# Output of a DFT surrogate for possibly hypothetical materials (not calculations)

Within ML-r2SCAN with HSE06 band edges, a Li<sub>Sr</sub> center in Ba<sub>6</sub>SrZr(BO<sub>3</sub>)<sub>6</sub> (R-3, No. 148) (remark: further charges may be stable) is found to have an acceptor ionization energy (0/−) of 1.5 eV. Within ML-r2SCAN+rVV10 with HSE06 band edges, Ge<sub>2</sub>Sb<sub>2</sub>Te<sub>5</sub> (0001) (P-3m1) on a BN (0001) (P6<sub>3</sub>/mmc) substrate is found to have a valence band offset ΔE<sub>v</sub> (positive if lower in the substrate) of 2.2 eV. Within ML-HSE06, the (1 0 2) face of CsVO<sub>2</sub>(SO<sub>4</sub>) (Pbcm, No. 57) (from the bulk band edges) is found to have a valence band maximum below the vacuum level of 8.4 eV. Rh<sub>5</sub>CrSb<sub>2</sub> (P-4m2, No. 115) was studied in ML-r²SCAN, where its formation energy from the elements equals -0.3 eV/atom.